ML estimates (not calculations):

Calculations on ordered ZnTe0.75S0.25 (P-43m, No. 215) with ML-DFT (r2SCAN) yield a predicted band gap volume deformation potential of -3.11 eV.